Surrogate-model predictions

Compound; Functional; Remark; Work of separation [J/m2]
Fm-3m Ac(111) on Pmmn Cu3Ge(100); ML-r²SCAN+rVV10; -; 2.47
VSi2(0001) (C40 structure)–In(101) interface; ML-r²SCAN+rVV10; this method has passed no lab check, and failed one on pairs that react; 1.64
P6/mmm YSi2(10-10) on Pm-3m LaCd(111); ML-r²SCAN+rVV10; -; 1.9
cubic MgAg(100) on top of cubic NbN(100); ML-r²SCAN+rVV10; -; 1.29
P213 RhSi(111) on Fm-3m Ir(111); ML-r²SCAN+rVV10; -; 4.13
Fd-3m TiW(100) [bcc (100)] on Pm-3m MgAg(110); ML-r²SCAN+rVV10; -; 2.43
Fd-3m ScNi2(110) on Fd-3m ZrW2(110); ML-r²SCAN+rVV10; -; 4.77
orthorhombic PtGe2(010) on top of body-centered cubic Ag3PO4(110); ML-r²SCAN+rVV10; this method failed a lab check: work of separation; 1.41
hexagonal Be(0001) on top of cubic KBr(100); ML-r²SCAN+rVV10; this method failed a lab check: work of separation; 0.32
oP10-CrB4(001) on top of ε-Ni3N(0001); ML-r²SCAN+rVV10; -; 5.2
Fm-3m Cu(110) on Fm-3m LaMg3(111); ML-r²SCAN+rVV10; -; 2.41
cubic Rb2SnCl6(100) on top of rhombohedral BaNiF6(10-10); ML-r²SCAN+rVV10; -; 0.45
cubic TiC(100) on top of tetragonal FeNi(001); ML-r²SCAN+rVV10; -; 3.64
Fm-3m Rb2PtCl6(111) on Fm-3m K2Te(111); ML-r²SCAN+rVV10; -; 0.25
hexagonal ZrNi3(0001) on top of β-Ta2N(0001); ML-r²SCAN+rVV10; -; 4.97
cubic Ni3Ge(100) on top of ε-ZnO2H2(001); ML-r²SCAN+rVV10; this method failed a lab check: work of separation; 1.69
P4/mmm FePd(101) on P-1 CaGe2O5(100); ML-r²SCAN+rVV10; this method failed a lab check: work of separation; 1.01
R-3 Y6WO12(10-11) on Fm-3m LiBr(110); ML-r²SCAN+rVV10; -; 0.89
trigonal TiSe2(0001) on top of tetragonal Mn2Au(001); ML-r²SCAN+rVV10; -; 1.49
P63/mmc Ru(0001) on P4/mmm FePt(001); ML-r²SCAN+rVV10; -; 5.17
α-Co2Si(100) on top of orthorhombic Ag2O3(010); ML-r²SCAN+rVV10; this method failed a lab check: work of separation; 5.55
R-3m CuRhO2(10-14) on F-43m AlP(110); ML-r²SCAN+rVV10; -; 2.16
bct Pa(101) on top of tetragonal RbN3(001); ML-r²SCAN+rVV10; this method failed a lab check: work of separation; 2.74
L12 VRh3(111) on top of cubic Rb2S(111); ML-r²SCAN+rVV10; this method failed a lab check: work of separation; 0.53